These calculated values have been blurred a little, so none is exact

Formula	Symmetry	System	Method	Remark	Result
HfZrO4	Pc	N on O's site next to Sr on Hf's site, an ordered alloy	approximate HSE06	-	transition level (1-/3-) below Ec 2.69 eV
quartz (O2Si)	P3221, no. 154	(P_Si + V_Si) complex	approximate HSE06	P_Si–v_Si(-1) has rearranged away from the named sites; the host may rearrange around P_Si–v_Si(-1)	acceptor level (0/1-) below Ec 4.62 eV
monoclinic HfO2	P21/c, no. 14	(Mg_Hf + Nb_Hf) complex	approximate HSE06	the host may rearrange around Mg_Hf–Nb_Hf(+1)	transition level (1+/1-) below Ec 4.61 eV